Estimates, from a fitted model

Columns: ML-estimated incompressibility [GPa]; ML-estimated average atomic volume [Å³]; ML-estimated highest phonon frequency ω_max [cm^-1]; ML-estimated thermal conductivity [W/(m K)]; ML-estimated Vickers hardness [GPa]
Ba3MoNbO3.4S5.1 | 41.0 22 840 1.06 2.73
Bi3Ru | 61 26 180 3.38 1.73
Y0.5Ti0.5 (Im-3m) | 59 25 190 15.1 1.24
HfC0.4835Zr0.4835 | 137 18.0 550 21.8 6.2
FeH2O5Se | 45.0 10.9 2300 2.87 3.22
PrEr3S6 | 78 23 340 1.51 3.38
H9ReSr | 26.5 9.7 2100 2.23 1.79
MoSb2 | 120 22 260 7.6 4.59
LuIn | 62 25 130 29.0 1.03
Si6O5 | 61 14.9 840 9.8 11.4
V3CuH6P3 | 85 9.6 1600 6.4 5.1
AgIr4 | 277 14.6 200 74 2.33
As3N5 | 55 13.7 1100 20.6 5.9
BaEuLa2O7Ti | 119 14.9 690 1.70 7.2
SbSe | 39.8 27 200 1.03 1.07
Pr3Co12AgAs9 | 132 15.1 300 3.78 7.6